{"compound": "tetragonal Ra4SnAs4", "space_group": "P4_2/nmc", "system": "at 300 K", "method": "ML-r2SCAN+rVV10", "κ_L (isotopically pure) [W m-1 K-1]": 1.03}
{"compound": "rhombohedral KDyTe2", "space_group": "R-3m", "method": "ML-r2SCAN+rVV10", "isotropic average of the lattice thermal conductivity tensor at 300 K without isotopic disorder (phonon Boltzmann equation, r2SCAN meta-GGA) [W m-1 K-1]": 3.14}
{"compound": "orthorhombic PtTi2O6", "space_group": "Pnnm", "system": "at 300 K", "method": "ML-r2SCAN+U", "κ_L (isotopically pure) [W m-1 K-1]": 9.1}
{"compound": "hexagonal CuTcO4", "space_group": "P6_3mc", "system": "at 300 K", "method": "ML-r2SCAN+rVV10", "κ_L (isotopically pure) [W m-1 K-1]": 1.20}
{"compound": "triclinic Ba2TaTiGaO8", "space_group": "P-1", "method": "ML-r2SCAN meta-GGA", "isotropic average of the lattice thermal conductivity tensor at 300 K without isotopic disorder (phonon Boltzmann equation, r2SCAN meta-GGA) [W m-1 K-1]": 2.67}
{"compound": "monoclinic SiTe2", "space_group": "P2_1/c", "system": "at 300 K", "method": "ML-r2SCAN+rVV10", "κ_L (isotopically pure) [W m-1 K-1]": 1.21}
{"compound": "monoclinic Sr9Tb2Sc4H6O15", "space_group": "Cm", "system": "at 300 K", "method": "ML-r2SCAN meta-GGA", "κ_L (isotopically pure) [W m-1 K-1]": 3.3}
{"compound": "monoclinic CaMg5O6", "space_group": "C2/m", "system": "at 300 K", "method": "ML-r2SCAN meta-GGA", "κ_L (isotopically pure) [W m-1 K-1]": 13.5}